Estimates for ideal, clean interfaces

orthorhombic scandium monosilicide (001)/trigonal SrMg2Sb2(0001) by estimated r²SCAN+rVV10 (remark: this method failed a lab check: work of separation) -> work of separation 0.97 J/m²
hexagonal hafnium(0001)/wurtzite copper(I) iodide (10-10) by estimated r²SCAN+rVV10 (remark: this method failed a lab check: work of separation) -> work of separation 2.15 J/m²
film of ruthenium aluminide (110) on vanadium disilicide (11−21) by estimated r²SCAN+rVV10 (remark: this method has passed no lab check, and failed one on pairs that react) -> work of separation 4 J/m²
P63/mmc BN(0001) on I4/mmm Ba2PbO4(001) by estimated r²SCAN+rVV10 -> work of separation 0.4 J/m²
I4/mmm NbPd3(112) on P63/mmc LiO(0001) by estimated r²SCAN+rVV10 (remark: this method failed a lab check: work of separation) -> work of separation 1.16 J/m²
Fm-3m Al(110) on R-3m CuRhO2(01-12) by estimated r²SCAN+rVV10 (remark: this method failed a lab check: work of separation) -> work of separation 2.65 J/m²
fcc copper(111)/β-PbF2(111) by estimated r²SCAN+rVV10 (remark: this method failed a lab check: work of separation) -> work of separation 0.66 J/m²
Fe(110) on HfO2(001) (baddeleyite structure) by estimated r²SCAN+rVV10 (remark: this method failed a lab check: a work of adhesion's change between two substrates) -> work of separation 1.84 J/m²
orthorhombic iron monoboride (210)/cubic strontium oxide (100) by estimated r²SCAN+rVV10 (remark: this method failed a lab check: work of separation) -> work of separation 0.9 J/m²
Pm-3m HoHg(110) on P63/mmc Tc(10-10) by estimated r²SCAN+rVV10 -> work of separation 3.35 J/m²
C2/m Nb6C5(11-1) on Pnma PtGe(001) by estimated r²SCAN+rVV10 -> work of separation 3.04 J/m²
Pm-3m CuAu3(100) on C2/m CuAl(10-1) by estimated r²SCAN+rVV10 -> work of separation 3.12 J/m²